{"compound": "S4 Tl2 Zn1(311)", "space_group": "Fd3̄m, cubic", "method": "ML-RPBE", "adsorption energy of H by RPBE [eV]": -0.5}